Estimates for ideal, clean interfaces

## hexagonal WN(10-10) covered by orthorhombic Cr3C2(100)
estimated r²SCAN+rVV10 results
W_sep: 3.75 J/m2